Estimated by a model fitted to DFT

ML-r2SCAN+rVV10 run on Sc5Ge3(10-10) covered by VIr3(100) finished: work of separation W_sep = 4.9 J/m^2
ML-r2SCAN+rVV10 run on La2BiO2(103) covered by Ta(111) finished: work of separation W_sep = 2.1 J/m^2
ML-r2SCAN+rVV10 run on KBr(100) covered by Y2Ge2O7(001) finished: work of separation W_sep = 0.6 J/m^2
ML-r2SCAN+rVV10 run on SrTiO3(100) covered by Ni3S2(10-11) (remark: this method failed a lab check: work of separation) finished: work of separation W_sep = 1.2 J/m^2
ML-r2SCAN+rVV10 run on TaB2(10-12) covered by Cd(10-11) finished: work of separation W_sep = 2.6 J/m^2
ML-r2SCAN+rVV10 run on PbTe(100) covered by Mg(0001) (remark: this method failed a lab check: work of separation) finished: work of separation W_sep = 0.8 J/m^2
ML-r2SCAN+rVV10 run on Cmc21 BaMgF4(010) on F-43m ErAuSn(110) finished: work of separation W_sep = 0.8 J/m^2
ML-r2SCAN+rVV10 run on PtAs2(100) covered by SrHfO3(010) finished: work of separation W_sep = 1.1 J/m^2
ML-r2SCAN+rVV10 run on SiO2(100) [P41212] covered by BaNb7O9(001) (remark: this method failed a lab check: work of separation) finished: work of separation W_sep = 2.3 J/m^2
ML-r2SCAN+rVV10 run on WTe2(001) covered by Ag(110) finished: work of separation W_sep = 0.9 J/m^2
ML-r2SCAN+rVV10 run on Ga(001) covered by Y3Ge4(001) finished: work of separation W_sep = 1.6 J/m^2
ML-r2SCAN+rVV10 run on SrRuO3(010) covered by ScPt3(100) finished: work of separation W_sep = 4 J/m^2
ML-r2SCAN+rVV10 run on RbAgO(110) covered by WC(10-10) (remark: this method failed a lab check: work of separation) finished: work of separation W_sep = 0.6 J/m^2
ML-r2SCAN+rVV10 run on ZrMo2(111) covered by YMg(100) finished: work of separation W_sep = 3.2 J/m^2
ML-r2SCAN+rVV10 run on hexagonal GaN(10-10) covered by HfGe2(010) (remark: this method failed a lab check: work of separation) finished: work of separation W_sep = 2.1 J/m^2
ML-r2SCAN+rVV10 run on Hf(0001) covered by SrTl(110) finished: work of separation W_sep = 2.3 J/m^2
ML-r2SCAN+rVV10 run on Fm-3m Ca(111) on Fddd BaAu2P4(001) (remark: this method failed a lab check: work of separation) finished: work of separation W_sep = 2.5 J/m^2
ML-r2SCAN+rVV10 run on CuAl(001) covered by Nb4O5(100) finished: work of separation W_sep = 2.8 J/m^2
ML-r2SCAN+rVV10 run on LaOF(001) covered by NiS(11-20) (remark: this method failed a lab check: work of separation) finished: work of separation W_sep = 0.7 J/m^2
ML-r2SCAN+rVV10 run on F-43m GaAs(100) on I-4 ZnAl2Se4(001) finished: work of separation W_sep = 1.8 J/m^2
ML-r2SCAN+rVV10 run on Im-3m Cs(100) on R-3c Zr3O(11-23) finished: work of separation W_sep = 0.7 J/m^2
ML-r2SCAN+rVV10 run on Ta2N(11-2-1) covered by NbPd3(101) finished: work of separation W_sep = 4.1 J/m^2
ML-r2SCAN+rVV10 run on FeCo(110) covered by Sc5Si3(0001) finished: work of separation W_sep = 3.5 J/m^2
ML-r2SCAN+rVV10 run on Nb2Se9(010) covered by Cr(100) (remark: this method failed a lab check: work of separation) finished: work of separation W_sep = 2.7 J/m^2